Approximate values from a learned model for real and hypothetical materials (not simulated directly):

We ran ML-HSE06 on ZnB4O6F2 (P-1) and found that its estimated band gap Eg is 7.34 eV. We ran ML-r2SCAN+rVV10 on monolayer WSSe (S side down) on Ni(110) and found that its work of separation without relaxation is 1.49 J/m². When monolayer GaS on Re(10-10) is calculated with ML-r2SCAN+rVV10, the work of separation without relaxation is 1.67 J/m². When Ag(111) on CaSnO3(001) (orthorhombic perovskite structure) is calculated with ML-r2SCAN+rVV10 with HSE06 band edges, the n-type SBH is 0.91 eV. We ran ML-r2SCAN+rVV10 on Br₆LiRe (Pmn2₁, #31) and found that its estimated band gap Eg is 0.00 eV. We ran ML-r2SCAN+rVV10 on amorphous Ge₂₄Se₃₉S₃₇ (remark: a learned potential made the glass) and found that its mass density (ρ) is 3.35 g cm⁻³. We ran ML-r²SCAN on Ag₂Al₅Y (Immm, #71) and found that its plasma energy ħω_p is 4.72 eV. When O₄RaTm₂ (Cmcm, #63) is calculated with ML-r2SCAN, quasi-harmonic to first order, the αV/3 at 300 K (r2SCAN) is 9.3 ppm/K. When Ce₂S₅Zr (Pnma, #62) is calculated with ML-r²SCAN, the isotropic average of the lattice thermal conductivity tensor at 300 K without isotopic disorder (phonon Boltzmann equation, r2SCAN meta-GGA) is 2.09 W/m-K. We ran ML-r2SCAN+rVV10 on BrClS₂Y₂ (Pmm2, #25) (remark: without LO-TO splitting) and found that its top zone-centre optical mode is 328 1/cm. When Hᵢ in O₂Sn (Pnma, #62) is calculated with an ML model of the study of a defect (r2SCAN, against HSE06's band edges) (remark: further charges may be stable), the energy of formation of the defect with the Fermi energy at the gap centre, in the growth limit that favours it is -0.78 eV. When Ni on Ag's site in Ag3AsS4 (Pmn21) is calculated with ML-HSE06 (remark: further charges may be stable), the charge-state transition level (0/1−) referenced to the VBM is 1.66 eV. When F₁₆Ge₅ (I4/mmm, #139) is calculated with ML-r2SCAN and r2SCAN+rVV10, the low-frequency dielectric constant is 16.8. When a TiPdGe/β-Ga₂O₃ (001) stack is calculated with ML-r²SCAN, the energy per unit interface area is -0.64 J/m². When ZrNCl (R-3m) (at 300 K) is calculated with ML-r2SCAN+rVV10, the phonon thermal conductivity of the isotopically pure crystal is 15.1 W/m-K. When LaAlTe (P3m1) is calculated with ML-HSE06, the estimated band gap Eg is 0.00 eV. We ran ML-r²SCAN on crystalline TcCrN₂ on top of a-ZrO₂ (remark: a learned potential made the glass; this method failed a lab check) and found that its effective gate work function φm,eff is 4.01 eV. We ran an ML model of a dielectric-dependent hybrid + spin-orbit coupling on the β-Al₀.₅In₀.₂₅Ga₁.₂₅O₃–β-Ga₀.₅Al₁.₅O₃ heterointerface (substrate: β-Ga₂O₃(−201)) (remark: this method failed a lab check) and found that its valence band offset Ev(first layer) − Ev(second layer) is 0.52 eV. When Ba₂O₈Si₃ (Ia-3d, #230) is calculated with ML-r²SCAN (remark: without LO-TO splitting), the top zone-centre optical mode is 1088 1/cm. We ran ML-r2SCAN+rVV10 on BaMg₂Sb₂ (0001)/As₂Se₃ (010) (remark: this method failed a lab check) and found that its separation work is 0.41 J/m². We ran ML-r2SCAN+rVV10 on AlInN₂ (100) [wurtzite (11-20)]/YPt₂ (100), lattice match 2 (remark: this method failed a lab check) and found that its separation work is 2.93 J/m². When a (10-11)-oriented O₈Sn₃Ti surface (P3₂21, #154) is calculated with ML-r²SCAN, the ionisation energy is 7.69 eV. We ran ML-r²SCAN on Au₃CuSc₄ (Im-3m, #229) and found that its formation energy per atom is -0.70 eV per atom. When MnCrCu4Pd4Pt10 (Cm) is calculated with ML-r2SCAN, quasi-harmonic to first order, the αV/3 at 300 K (r2SCAN) is 10.5 ppm/K.